Machine-learning estimates, not calculations

When migration of the vanadium interstitial in rhombohedral LaAlO3 (R-3c, rhombohedral) (q=+5) is calculated with ML-estimated r2SCAN, the migration barrier is 2.67 eV.